{"formula": "VGa10", "sg": "Fd-3m", "case": "Ga–V exchange defect, charge: 0", "xc": "ML-r2SCAN", "close anti-site pair energy [eV]": 2.0}
{"formula": "Cu2BeGeS4", "sg": "I-42m", "case": "Ge-on-Be antisite (GeBe), in the growth that favours it most", "xc": "ML-r²SCAN with HSE06 band edges", "remark": "further charges may be stable", "energy of defect formation with the Fermi level at the gap centre [eV]": 1.3}
{"formula": "NaYSnSb3Ir3", "sg": "Amm2", "xc": "ML-r²SCAN+rVV10", "predicted energy gap [eV]": 0.0}
{"formula": "Ca7Ce8CrMn8H48", "sg": "I-4", "xc": "ML-r2SCAN", "predicted energy gap [eV]": 0.3}
{"formula": "RaCr3FeF16", "sg": "Fdd2", "case": "(100) surface", "xc": "ML-r²SCAN+U", "specific surface energy [J/m²]": 0.3}
{"formula": "a-Ti-Zr-Mg-O (cation ratio Ti:Zr:Mg = 44:31:25)", "xc": "ML-r²SCAN+rVV10", "remark": "a learned potential made the glass", "modulus of elasticity in tension [GPa]": 128}
{"formula": "amorphous Al57Zr39Mg4 oxide", "xc": "ML-r²SCAN with HSE06's shift", "remark": "a learned potential made the glass; this method failed a lab check", "predicted E_Tauc [eV]": 5.4}
{"formula": "Ba4Ca3Zn3P8", "sg": "R-3m", "case": "neutral vacancy on the P sublattice (VP), P-rich", "xc": "ML-r²SCAN+rVV10", "formation enthalpy [eV]": 0.9}